Rough figures, taken from calculations and perturbed at random.

The entry for CaF<sub>2</sub>(111) (Fm-3m) covered by LaSb(100) (Fm-3m) (remark: this method failed a lab check: a barrier's change between two metals on one substrate) records the approximate r2SCAN+rVV10 with HSE06 band edges p-type Schottky barrier as about 6.77 eV.
The entry for I4/mmm HfH2(101) on Fd-3m C(100) (remark: this method failed a lab check: a barrier's change between two metals on one substrate) records the approximate r2SCAN+rVV10 with HSE06 band edges p-type Schottky barrier as about 0.24 eV.
For a system consisting of Ni<sub>2</sub>Ga<sub>3</sub> on AlN(10-10) (remark: this method failed its lab check), the approximate r2SCAN with HSE06 band edges p-type Schottky barrier is about 2.46 eV.
The table lists the approximate r2SCAN+rVV10 with HSE06 band edges p-type Schottky barrier for ZnSe(110) (F-43m) covered by Pt<sub>3</sub>Si(10-1) (C2/m) (remark: this method failed a lab check: a barrier's change between two metals on one substrate) as 0.6 eV.
Result for P63/mmc Ti2GaC(10-10) on P3121 Te(10-10) (remark: this method failed a lab check: a barrier's change between two metals on one substrate), approximate r2SCAN+rVV10 with HSE06 band edges level, p-type Schottky barrier: about 0.2 eV.
Density functional theory with approximate r2SCAN with HSE06 band edges puts the p-type Schottky barrier for a crystalline ZrC gate on a-HfO<sub>2</sub>, with 7 O/nm² at the interface (remark: a learned potential made the glass; doubtful) at about 4.57 eV.
The approximate r2SCAN+rVV10 with HSE06 band edges data give the p-type Schottky barrier for InSe(0001) (R3m) covered by ZrW<sub>2</sub>(111) (Fd-3m) (remark: this method failed a lab check: a barrier's change between two metals on one substrate) as about 0.56 eV.
For IrGe on InGaP<sub>2</sub>(001) (remark: this method failed a lab check: a barrier's change between two contacts on one III–V crystal; this method failed a lab check: a barrier's change between two nitrides or other such compounds on Si or Ge), the p-type Schottky barrier at the approximate r2SCAN with HSE06 band edges level of theory is about 1.5 eV.
If approximate r2SCAN with HSE06 band edges is used for TaB<sub>2</sub> on InP(110) (remark: this method failed a lab check: a barrier's change between two contacts on one III–V crystal; this method failed a lab check: a barrier's change between two nitrides or other such compounds on Si or Ge), the resulting p-type Schottky barrier is 0.70 eV.
The approximate r2SCAN with HSE06 band edges p-type Schottky barrier for a Ga<sub>3</sub>Ni gate on a-SiO<sub>2</sub> (remark: a learned potential made the glass; doubtful) is 5.1 eV.
The approximate r2SCAN+rVV10 with HSE06 band edges result for the p-type Schottky barrier of Im-3m Cr(100) on P63/mmc BN(0001) (remark: this method failed a lab check: a barrier's change between two metals on one substrate) is about 4.5 eV.
Approximate r2SCAN with HSE06 band edges predicts the p-type Schottky barrier for Ti<sub>5</sub>Si<sub>3</sub> on Si(110), with segregated Sb (remark: this method failed its lab check) to be 0.61 eV.
For the p-type Schottky barrier for Hf2Ni on AlGaN2(000-1) (remark: this method failed its lab check), the approximate r2SCAN with HSE06 band edges value is about 2.85 eV.
Checked the approximate r2SCAN with hybrid band edges valence band step from P<sub>0.7</sub>Ti<sub>0.3</sub>O<sub>2.35</sub> to 4H-SiC for a-P<sub>0.7</sub>Ti<sub>0.3</sub>O<sub>2.35</sub>/4H-SiC (remark: a learned potential made the glass) and got about 1.87 eV.
Density functional theory with approximate r2SCAN+rVV10 with HSE06 band edges puts the p-type Schottky barrier for YScO<sub>3</sub>(100) (Pnma) covered by IrO<sub>2</sub>(100) (P4<sub>2</sub>/mnm) (remark: this method failed a lab check: a barrier's change between two metals on one substrate) at about 3.52 eV.
